Estimates for ideal, clean interfaces

{"compound": "monoclinic CuAl (001) with a cubic ScAl3 (111) overlayer", "method": "ML-estimated r2SCAN+rVV10", "ideal work of separation [J m⁻²]": 2.6}
{"compound": "monoclinic HgCdO2 (100) with a monoclinic Ag2SiS3 (001) overlayer", "method": "ML-estimated r2SCAN+rVV10", "ideal work of separation [J m⁻²]": 0.6}
{"compound": "orthorhombic LaRhO3 (001) with an orthorhombic ZnAs (010) overlayer", "method": "ML-estimated r2SCAN+rVV10", "ideal work of separation [J m⁻²]": 1.7}
{"compound": "trigonal Sc2C (0001) with a cubic LaPt2 (111) overlayer", "method": "ML-estimated r2SCAN+rVV10", "ideal work of separation [J m⁻²]": 2.6}